At the ML-DFT-r2SCAN level, HfSi6 in Cmcm shows a formation energy of -0.05 eV/atom.

At the ML-DFT-r2SCAN level, CdZn2Ge3As2P4 in Fdd2 shows a mean electron effective mass of 0.133 m_e.